Machine-learning estimates, not calculations

Task: estimate the surrogate HSE06 result for the I_O-La_Zr pair in monoclinic ZrO2.
Answer: binding energy (positive if they attract) (I_O(+3) + La_Zr(-1) → I_O–La_Zr(+2)) 1.15 eV

Q: What does surrogate r2SCAN give for the Te_O-V_O pair with charge 0 in θ-Al2O3?
A: The migration energy is 4.18 eV.

Task: estimate the ML-HSE06 result for La occupying one Si site in the first coordination shell of the B_C substitutional defect in 4H-SiC (space group P63mc) (remark: shallow levels aren't counted).
Answer: location of ε(+1/0) above the valence band edge 0.44 eV

Q: What does ML-predicted HSE06 give for interstitial Na beside a Li interstitial in monoclinic HfO2?
A: The complex binding energy for total charge 0 is 0.65 eV.

Q: What does ML-estimated HSE06 give for Ta on Si's site next to interstitial K in beta-Si3N4?
A: The binding energy (positive if they attract) (Ta_Si(0) + K_i(+1) → Ta_Si–K_i(+1)) is 0.44 eV.

Q: What does estimated HSE06 give for mobile interstitial Fe in the +3 charge state in Si2N2O (space group Cmc21) (orthorhombic)?
A: The migration energy is 0.74 eV.

Task: estimate the ML-estimated HSE06 result for Ge on C's site next to interstitial Na in diamond (C).
Answer: binding energy (positive if they attract) (Fermi level at mid-gap) -0.12 eV